Surrogate-model predictions

a molybdenum (110) coating on rutile-structured titanium dioxide (101) was studied in ML-predicted r2SCAN+rVV10 (remark: this method failed a lab check: a work of adhesion's change between two substrates), where its reversible work per unit area to separate the interface into two free surfaces equals 2.5 J/m2.

Within ML-predicted r2SCAN+rVV10, Y<sub>2</sub>BiO<sub>2</sub> (001) deposited on scandium monogermanide (111) is found to have a work per unit area to separate the interface into two free surfaces of 1.9 J/m2.

Within ML-predicted r2SCAN+rVV10, cesium (110) deposited on hexagonal cadmium sulfide (10-10) (remark: this method failed a lab check: work of separation) is found to have a work per unit area to separate the interface into two free surfaces of 0.6 J/m2.

Within ML-predicted r2SCAN+rVV10, cubic lanthanum aluminate (100) deposited on bismuth oxyfluoride (001) is found to have a work per unit area to separate the interface into two free surfaces of 1.8 J/m2.

Within ML-predicted r2SCAN+rVV10, P-3m1 Ge2As2Te5(0001) on P-3m1 Nd2O2S(0001) is found to have a work per unit area to separate the interface into two free surfaces of 0.5 J/m2.

P4/nmm ZrS(001) on Ama2 Sr2SnS4(100) was studied in ML-predicted r2SCAN+rVV10 (remark: this method failed a lab check: work of separation), where its work per unit area to separate the interface into two free surfaces equals 0.4 J/m2.

Pm-3m TbHg(111) on Fd-3m Si(100) was studied in ML-predicted r2SCAN+rVV10 (remark: this method failed a lab check: work of separation), where its work per unit area to separate the interface into two free surfaces equals 2.7 J/m2.

Within ML-predicted r2SCAN+rVV10, tin (101) deposited on molybdenum disilicide (110) is found to have a work per unit area to separate the interface into two free surfaces of 1.7 J/m2.

a sodium (110) coating on potassium bromide (001) was studied in ML-predicted r2SCAN+rVV10 (remark: this method failed a lab check: a work of adhesion's change between two substrates), where its reversible work per unit area to separate the interface into two free surfaces equals 0.2 J/m2.

gold (110) deposited on monoclinic gallium oxide (100) was studied in ML-predicted r2SCAN+rVV10 (remark: this method failed a lab check: work of separation), where its work per unit area to separate the interface into two free surfaces equals 0.8 J/m2.

lead (100) deposited on Ta<sub>2</sub>GaC (0001) was studied in ML-predicted r2SCAN+rVV10, where its work per unit area to separate the interface into two free surfaces equals 2.5 J/m2.

rhodium (111) deposited on InGaAs<sub>2</sub> (100) [zincblende (110)] was studied in ML-predicted r2SCAN+rVV10 (remark: this method failed a lab check: work of separation), where its work per unit area to separate the interface into two free surfaces equals 2.9 J/m2.

nickel germanide (011) deposited on tantalum (100) was studied in ML-predicted r2SCAN+rVV10, where its work per unit area to separate the interface into two free surfaces equals 4 J/m2.

beryllium (0001) deposited on bismuth oxyiodide (001) was studied in ML-predicted r2SCAN+rVV10 (remark: this method failed a lab check: work of separation), where its work per unit area to separate the interface into two free surfaces equals 0.2 J/m2.

Within ML-predicted r2SCAN+rVV10, NdCd (110) deposited on nickel antimonide (10-11) is found to have a work per unit area to separate the interface into two free surfaces of 2.6 J/m2.

neodymium monosulfide (100) deposited on lanthanum oxysulfide (0001) was studied in ML-predicted r2SCAN+rVV10 (remark: this method failed a lab check: work of separation), where its work per unit area to separate the interface into two free surfaces equals 0.9 J/m2.

Within ML-predicted r2SCAN+rVV10, Pd<sub>4</sub>Se (100) deposited on LaPb<sub>3</sub> (100) is found to have a work per unit area to separate the interface into two free surfaces of 2.9 J/m2.

thulium (10-11) deposited on molybdenum disilicide (001) was studied in ML-predicted r2SCAN+rVV10, where its work per unit area to separate the interface into two free surfaces equals 3.8 J/m2.

tantalum (100) deposited on neodymium nitride (100) was studied in ML-predicted r2SCAN+rVV10 (remark: this method failed a lab check: work of separation), where its work per unit area to separate the interface into two free surfaces equals 2.6 J/m2.

Within ML-predicted r2SCAN+rVV10, Mo<sub>3</sub>Te<sub>4</sub> (01-12) deposited on PdCu<sub>3</sub> (110) is found to have a work per unit area to separate the interface into two free surfaces of 1.5 J/m2.

Within ML-predicted r2SCAN+rVV10, NbPd<sub>3</sub> (112) deposited on ruthenium diboride (100) is found to have a work per unit area to separate the interface into two free surfaces of 4.2 J/m2.

zirconium dodecaboride (110) deposited on sodium bromide (110) was studied in ML-predicted r2SCAN+rVV10 (remark: this method failed a lab check: work of separation), where its work per unit area to separate the interface into two free surfaces equals 0.7 J/m2.

Within ML-predicted r2SCAN+rVV10, gallium phosphate (10-10) deposited on beryllium silicon nitride (100) is found to have a work per unit area to separate the interface into two free surfaces of 1.7 J/m2.

I4/mcm Ta2B(001) on Fm-3m K2O(111) was studied in ML-predicted r2SCAN+rVV10 (remark: this method failed a lab check: work of separation), where its work per unit area to separate the interface into two free surfaces equals 0.7 J/m2.

Ir(111) on Ta-ended TaN(10−11) (tungsten carbide structure) was studied in ML-predicted r2SCAN+rVV10 (remark: this method has passed no lab check, and failed one on pairs that react), where its reversible work per unit area to separate the interface into two free surfaces equals 5.2 J/m2.

Pnma NiSi(011) on I4/mmm TiH2(101) was studied in ML-predicted r2SCAN+rVV10, where its work per unit area to separate the interface into two free surfaces equals 2.4 J/m2.

Within ML-predicted r2SCAN+rVV10, P42/mnm TaO2(110) on Cmcm LaRh(010) is found to have a work per unit area to separate the interface into two free surfaces of 2.1 J/m2.

divanadium carbide (111) deposited on TiPtGe (110) was studied in ML-predicted r2SCAN+rVV10 (remark: this method failed a lab check: work of separation), where its work per unit area to separate the interface into two free surfaces equals 3.8 J/m2.

Within ML-predicted r2SCAN+rVV10, rhodium(III) sulfide (001) deposited on Sr<sub>3</sub>Sn<sub>2</sub>O<sub>7</sub> (100) is found to have a work per unit area to separate the interface into two free surfaces of 0.8 J/m2.

P63/mmc Ti(0001) on P6/mmm YCo5(0001) was studied in ML-predicted r2SCAN+rVV10, where its work per unit area to separate the interface into two free surfaces equals 5.7 J/m2.

Within ML-predicted r2SCAN+rVV10, Fm-3m DyH2(111) on I41/amd MoB(001) is found to have a work per unit area to separate the interface into two free surfaces of 2.6 J/m2.

titanium monoxide (001) deposited on ruthenium monosilicide (100) was studied in ML-predicted r2SCAN+rVV10 (remark: this method failed a lab check: work of separation), where its work per unit area to separate the interface into two free surfaces equals 2.8 J/m2.